# Surrogate-model predictions for materials that may not exist

Calculations on antimony in nickel at 650 K with ML-r2SCAN meta-GGA yield a GB segregation free energy of -0.74 eV.